Estimated by a model fitted to DFT

| formula | symmetry | system | theory | remark | result |
|---|---|---|---|---|---|
| InGaZnO4 | P2/m | 1NN complex of Cd on the Ga sublattice with the Hf_In substitutional defect, an ordered alloy | surrogate HSE06 | shallow levels aren't counted | +1/0 ionization level above the VBM 0.38 eV |
| cubic diamond (C) | - | B in place of one C atom paired with a H_i interstitial | ML-HSE06 | shallow levels aren't counted | transition level above valence band (-1/-2) 5.05 eV |
| bulk hexagonal BN | - | one Na atom in place of a host B atom in the first coordination shell of Sb at a site normally held by B | surrogate HSE06 | shallow levels aren't counted | +2/+1 thermodynamic level (from VBM) 0.83 eV |
| HfO2 | Pca21 | Nb_Hf-Fe_i pair | ML-estimated HSE06 | shallow levels aren't counted | transition level for +4/+3 relative to the VBM 1.57 eV |
| HfZrO4 | Pc | In on Zr's site next to interstitial O, an ordered alloy | surrogate HSE06 | shallow levels aren't counted | thermodynamic +1/-1 level above the valence band 1.21 eV |
| β-Si3N4 | - | Sc-on-Si substitution and one Be atom in place of a host Si atom side by side | ML-predicted HSE06 | shallow levels aren't counted | -2/-3 thermodynamic level (from VBM) 2.56 eV |
| zinc-blende ZnSe | F-43m | Ca-on-Zn substitution in the first coordination shell of one Co atom in an interstitial position | ML-estimated HSE06 | shallow levels aren't counted | +2/+1 level, VBM-referenced 0.4 eV |
| hexagonal La2O3 | - | nearest-neighbor pair of a Li interstitial and S in place of one O atom | ML-estimated HSE06 | shallow levels aren't counted | energy of the +5/+3 transition above the valence band top 1.36 eV |
| diamond cubic Si | - | Pt on Si's site next to interstitial Cu | surrogate HSE06 | shallow levels aren't counted | 0/-1 charge-state transition energy above the VBM 0.84 eV |
| rhombohedral LaAlO3 | R-3c | Sr at a site normally held by Al adjacent to one Si atom in place of a host Al atom | ML-estimated HSE06 | shallow levels aren't counted | ε(+1/0) − E_V 0.7 eV |
| 3C-SiC | - | I on Si's site next to Mn on C's site | estimated HSE06 | shallow levels aren't counted | transition level above valence band (+2/+1) 1.15 eV |
| hafnon, HfSiO4 | - | substitutional Te on the O site and the H interstitial side by side | ML-predicted HSE06 | shallow levels aren't counted | transition level for +1/-1 relative to the VBM 4.71 eV |